Surrogate-model predictions

At the ML-estimated r2SCAN+rVV10 level, tetragonal Hf<sub>3</sub>Ge(110) deposited on cubic Cu<sub>3</sub>Au(110) shows a separation work of 4.08 J m-2.

At the ML-estimated r2SCAN+rVV10 level, CsCl-type TbZn(100) deposited on orthorhombic CrB(021) shows a separation work of 4.44 J m-2.

According to ML-estimated r2SCAN+rVV10, a film of Ba(110) on MgB<sub>2</sub>(10−11) (remark: this method has passed no lab check, and failed one on pairs that react) has an ideal work of separation (W<sub>sep</sub>) of 1.57 J m-2.

According to ML-estimated r2SCAN+rVV10, β′-NbRu(101) deposited on cubic YNiBi(100) (remark: this method failed a lab check: work of separation) has a separation work of 2.88 J m-2.